Learned estimates of DFT results for possibly hypothetical materials (not first-principles results)

glassy nickel-tantalum (89 at.% Ni and 11 at.% Ta) | ML-r²SCAN (remark: a learned potential made the glass) | average bond length 2.511 Å
molybdenum zinc phosphide (MoZnP) (#62) | ML-r²SCAN | stiffness coefficient c33 310 GPa
HfS₂(0001)/HfPdSn(100) heterostructure | ML-r2SCAN+rVV10 with HSE06 band edges | conduction band discontinuity ΔEc (positive if higher in HfS₂) 0.10 eV
Rb2BaTb2ZnTe6 (Cmm2) | ML-r2SCAN+rVV10 and r2SCAN | frequency of the most intense IR-active phonon 103 cm^-1
LaTeCl (#62) | ML-r2SCAN and r2SCAN+rVV10 | frequency of the highest polar LO mode 242 cm^-1
Li₄La₄Mg₄Te₃Se₉ (#63) | ML-r2SCAN+rVV10 | estimated min. direct gap (incl. SOC) 1.73 eV
MnNi3Sb2 (P-3m1) | ML-r²SCAN | saturation magnetic polarisation Js 0.117 T
lanthanum lutetium beryllium selenide (La₃LuBeSe₇) (#173), temperature: 300 K | ML-r²SCAN | median heat-carrier speed 1.84 km/s
Mn3Sb (P63/mmc) | ML-HSE06 | estimated band gap in the presence of spin-orbit coupling 0.06 eV
ruthenium diphosphide (RuP₂) (#58), selenium atom occupying a phosphorus lattice site, Δμ at the growth limit of lowest defect ΔHf | ML-r2SCAN with HSE06 band edges (remark: further charges may be stable) | defect formation energy ΔHD,q (q = -1, EF = EV) 2.58 eV
intermetallic YPt₁₀Bi (#47) | ML-r²SCAN | mean interband ε″ (800–2500 nm) 54.1
C₁₂H₉Cl₃N₂Zn (#2) | ML-r2SCAN+rVV10 | conduction-band density-of-states effective mass 6.5 m_0